Re$_2$P on a Ge(111) substrate
functional: ML-r²SCAN with HSE06 band edges
remark: this method failed a lab check
Φ$_{Bn}$: 0.6 eV

ErAs on Si(001), with segregated Pd
functional: ML-r²SCAN with HSE06 band edges
remark: this method failed a lab check; 4f levels left out
Φ$_{Bn}$: 0.4 eV

NiSi on an AlGaN$_2$(000-1) substrate
functional: ML-r²SCAN with HSE06 band edges
remark: this method failed a lab check
Φ$_{Bn}$: 1.2 eV

Pd$_2$B on a Ge(110) substrate
functional: ML-r²SCAN with HSE06 band edges
remark: this method failed a lab check
Φ$_{Bn}$: 0.6 eV

ScAg on a ZnO(0001) substrate
functional: ML-r²SCAN with HSE06 band edges
remark: this method failed a lab check
Φ$_{Bn}$: -0.4 eV

Be$_2$Fe on a ZnTe(001) substrate
functional: ML-r²SCAN with HSE06 band edges
remark: this method failed a lab check
Φ$_{Bn}$: 1.2 eV

Ta5Si3 on c-BN(110)
functional: ML-r²SCAN with HSE06 band edges
remark: this method failed a lab check
Φ$_{Bn}$: 3.0 eV

ScCu on 6H-SiC(000-1)
functional: ML-r²SCAN with HSE06 band edges
remark: this method failed a lab check
Φ$_{Bn}$: 1.0 eV

Ti$_5$Sn$_3$ on a c-BN(001) substrate
functional: ML-r²SCAN with HSE06 band edges
remark: this method failed a lab check
Φ$_{Bn}$: 2.9 eV

ScH$_2$ on a ZnO(10-10) substrate
functional: ML-r²SCAN with HSE06 band edges
remark: this method failed a lab check
Φ$_{Bn}$: -0.2 eV

PdSn on a N-terminated diamond(100) substrate
functional: ML-r²SCAN with HSE06 band edges
remark: this method failed a lab check
Φ$_{Bn}$: 3.3 eV

NbB on a GaAs(100) substrate
functional: ML-r²SCAN with HSE06 band edges
remark: this method failed a lab check
Φ$_{Bn}$: 0.6 eV

PdH on a BAs(001) substrate
functional: ML-r²SCAN with HSE06 band edges
remark: this method failed a lab check
Φ$_{Bn}$: 1.3 eV

Ti$_3$SiC$_2$ on a 6H-SiC(000-1) substrate
functional: ML-r²SCAN with HSE06 band edges
remark: this method failed a lab check
Φ$_{Bn}$: 0.2 eV

Ni on an AlGaN$_2$(0001) substrate
functional: ML-r²SCAN with HSE06 band edges
remark: this method failed a lab check
Φ$_{Bn}$: 2.4 eV

Ta$_2$Ni on an O-terminated diamond(100) substrate
functional: ML-r²SCAN with HSE06 band edges
remark: this method failed a lab check
Φ$_{Bn}$: 3.0 eV